Output of a DFT surrogate for possibly hypothetical materials (not calculations)

[ML-r2SCAN with HSE06 band edges] CaLaGa3S7 (space group P21, #4), Mg on the Ga site (remark: further charges may be stable): ε(0/−) − Ev = 0.81 eV
[an ML model of a learned potential] Si30.9Y3.7Al2.2O48.7N14.6 glass: mass per unit volume = 2.77 g/cm³